A fitted model's guesses (not simulated directly):

amorphous Si52La24Al24 oxynitride with 20% N by an ML model of a learned potential => mass density 3.73 g/cc
ZrRuRh (space group F4̄3m, cubic) by ML-DFT (PBEsol) => enthalpy of formation -0.43 eV/atom
Ca7Si2Ge4Pt5 (space group P-62m), (11-20) surface by ML-RPBE => ΔE_O (RPBE) -1.41 eV
GeTe glass (atomic ratio Ge:Te = 10:90) by ML-HSE06 hybrid DFT (remark: a learned potential made the glass) => estimated bandgap without tail states 1.17 eV
HfZrTiAlOx glass (Hf:Zr:Ti:Al = 42:27:17:14) by ML-r2SCAN+rVV10 (remark: a learned potential made the glass) => E_form -3.58 eV/atom
hafnium silicon zirconium oxide glass (Hf₀.₅₆Si₀.₃₆Zr₀.₀₈O₂) by ML-r2SCAN with HSE06's shift (remark: a learned potential made the glass; this method failed a lab check) => estimated Tauc optical gap 5.69 eV
AlGaN₂(101̄0) with a CuAl overlayer by ML-r2SCAN with HSE06 band edges (remark: this method failed a lab check) => n-type Schottky barrier height 1.77 eV
Mg₇Ge₅In (space group Imm2, orthorhombic) by ML-r2SCAN meta-GGA => ħω_p 3.72 eV
R-3m RbTmO2(10-14) on F-43m TiNiSn(110) by ML-r2SCAN+rVV10 with HSE06 band edges (remark: 4f levels left out) => VBO (RbTmO₂ relative to TiNiSn) -3.20 eV
MnInSO6 (space group P-31c), neutral In vacancy, In-rich by ML-r2SCAN meta-GGA => energy of formation 6.79 eV
SiCr₂MnSe₂ (space group P4mm, tetragonal), neutral Cr monovacancy (VCr), in the chromium-rich limit by ML-r2SCAN meta-GGA => energy of formation 0.69 eV
monolayer SnSe2 on W(100) by ML-r2SCAN+rVV10 with HSE06 band edges (remark: this method failed a lab check) => n-type Schottky barrier height 0.29 eV
monolayer h-BN on IrO2(110) by ML-r2SCAN+rVV10 with HSE06 band edges (remark: this method failed a lab check) => n-type Schottky barrier height 3.95 eV
CaInGaSe₄ (space group I4̄, tetragonal) by ML-evGW0 => estimated band gap 3.58 eV
CdGa4P4S (space group R3m), neutral S vacancy, S-rich by ML-r2SCAN meta-GGA => energy of formation 2.57 eV
cubic NaF(100)/post-perovskite CaPtO₃(110) junction by ML-r2SCAN+rVV10 (remark: this method failed a lab check) => work of separation per unit area 0.73 J/m²
Sc4C2InSe (space group P-6m2) by ML-r2SCAN meta-GGA => shear modulus μ 66 GPa
(010)-oriented Sc₂Nb₆Zn₇Tc₄ surface (space group Pmmn, orthorhombic) by ML-RPBE => RPBE-calculated adsorption energy E_ads for OH -1.66 eV
Ca2NF (space group Fd-3m), (100) surface, from the bulk band edges by ML-r2SCAN meta-GGA => ionization potential 2.97 eV
Li₂InFeS₂O₂ (space group I4̄3m, cubic) by ML-r2SCAN meta-GGA => average LTC at room temperature excluding isotope scattering, from r2SCAN Boltzmann transport calculations 7.1 W/mK
junction between InAs and InAlAs (37.5% In) on a (001) InP substrate by ML-HSE06 with spin–orbit coupling (remark: this method failed a lab check) => VBO (InAs relative to In₀.₃₇₅Al₀.₆₂₅As) 0.42 eV
(101̄1)-oriented PdReN₂ surface (space group P6̄m2, hexagonal) by ML-r2SCAN meta-GGA => work function φ 5.11 eV
In–Ta–Te–Se glass (15 at.% In, 12 at.% Ta, 55 at.% Te and 18 at.% Se) by ML-r2SCAN+rVV10 (remark: a learned potential made the glass) => E_form -0.30 eV/atom
CaLa₂Nb₃Ge₂N₅ (space group P4/mmm, tetragonal) by ML-r2SCAN meta-GGA => estimated band gap 0.00 eV